A fitted model's guesses for real and hypothetical materials (not calculations).

Formula & Symmetry & Functional & Result \\
\hline
Si$_3$O$_6$I & #166 & ML-HSE06 hybrid DFT & ε$_∞$ 2.60 \\
InRhVO$_6$ & #4 & ML-HSE06 hybrid DFT & ε$_∞$ 8.5 \\
La2Hf2O7 & P-31m & ML-r2SCAN meta-GGA & r2SCAN high-frequency relative permittivity 4.15 \\
C6H12MnN8Cl4 & P-1 & ML-HSE06 hybrid DFT & ε$_∞$ 2.82 \\